Within ML-r2SCAN+rVV10, Si0.72Ca0.17Al0.11O0.76N0.68 glass (remark: a learned potential made the glass) is found to have a density (d) of 2.83 g/cm3.

Within ML-r2SCAN+rVV10, amorphous Al73P27 oxide (remark: a learned potential made the glass) is found to have a density (d) of 2.85 g/cm3.

SiO2-WO3-CaO glass (molar ratio 77:15:8) was studied in ML-r2SCAN+rVV10 (remark: a learned potential made the glass), where its density (d) equals 3.00 g/cm3.

Within ML-r2SCAN+rVV10, Ta2O5-Bi2O3-HfO2 glass (molar ratio 49.6:21.4:29.1) (remark: a learned potential made the glass) is found to have a density (d) of 8.29 g/cm3.

amorphous Au70Al30 was studied in ML-r2SCAN (remark: a learned potential made the glass), where its density (d) equals 12.84 g/cm3.

non-crystalline Fe66B18Y16 was studied in ML-r2SCAN (remark: a learned potential made the glass), where its density (d) equals 6.42 g/cm3.

ZrO2-Al2O3-MgO glass (molar ratio 50.9:24.2:24.8) was studied in ML-r2SCAN+rVV10 (remark: a learned potential made the glass), where its density (d) equals 4.26 g/cm3.

Within ML-r2SCAN+rVV10, amorphous In39Ge37Ga13Sn11 oxide (remark: a learned potential made the glass) is found to have a density (d) of 5.76 g/cm3.

Within ML-r2SCAN+rVV10, Al2O3-Ta2O5 glass (molar ratio 79:21) (remark: a learned potential made the glass) is found to have a density (d) of 4.68 g/cm3.

Within ML-r2SCAN+rVV10, amorphous Hf56Y24Si20 oxynitride with 13% N (remark: a learned potential made the glass) is found to have a density (d) of 7.23 g/cm3.

Within ML-r2SCAN+rVV10, Ta2O5-HfO2-Al2O3 glass (molar ratio 47.9:34.7:17.4) (remark: a learned potential made the glass) is found to have a density (d) of 7.31 g/cm3.

Within ML-r2SCAN+rVV10, amorphous Ta77Si15La8 oxide (remark: a learned potential made the glass) is found to have a density (d) of 6.69 g/cm3.